{"formula": "Pd4Cu5Si", "sg": "No. 2", "case": "(10-2)-oriented surface", "xc": "ML-DFT-r2SCAN", "surface energy [J/m2]": 1.54}
{"formula": "ScTi7N8", "sg": "No. 225", "case": "(100)-oriented surface", "xc": "ML-DFT-PBEsol", "surface energy [J/m2]": 1.52}
{"formula": "MgGa2Se2S2", "sg": "R-3m", "case": "(0001) surface", "xc": "ML-r2SCAN+rVV10", "surface energy [J/m2]": 0.12}
{"formula": "Sc3GaS2", "sg": "No. 71", "case": "(103)-oriented surface", "xc": "ML-DFT-r2SCAN", "surface energy [J/m2]": 0.80}
{"formula": "HfZr2", "sg": "P6/mmm", "case": "(10-12) surface", "xc": "ML-DFT-r2SCAN", "surface energy [J/m2]": 2.02}
{"formula": "BaYCaRuO6", "sg": "No. 2", "case": "(11-1)-oriented surface", "xc": "ML-DFT-r2SCAN", "surface energy [J/m2]": 1.19}
{"formula": "RaMoO3", "sg": "P-6m2", "case": "(10-11) surface", "xc": "ML-DFT-r2SCAN", "surface energy [J/m2]": 0.97}
{"formula": "Sr3AlAs3", "sg": "P63/m", "case": "(10-12) surface", "xc": "ML-DFT-r2SCAN", "surface energy [J/m2]": 0.63}
{"formula": "Sn7Hg2", "sg": "No. 164", "case": "(10-13)-oriented surface", "xc": "ML-r2SCAN+rVV10", "surface energy [J/m2]": 0.59}
{"formula": "Mg6Fe2Au", "sg": "Immm", "case": "(100) surface", "xc": "ML-DFT-r2SCAN", "surface energy [J/m2]": 0.97}
{"formula": "NiCoMnMo4B7N7S8Cl6", "sg": "P3", "case": "(2-1-11) surface", "xc": "ML-r2SCAN+rVV10", "surface energy [J/m2]": 1.19}
{"formula": "La2Ir2O7", "sg": "Fd-3m", "case": "(110) surface", "xc": "ML-DFT-r2SCAN", "surface energy [J/m2]": 1.32}